| crystal | symmetry | method | K0 [GPa] |
|---|---|---|---|
| scandium niobium oxide ScNb3O6 | P-31m | ML-r²SCAN | 181 |
| oxovanadium(V) phosphate | C2/c | ML-r²SCAN | 72 |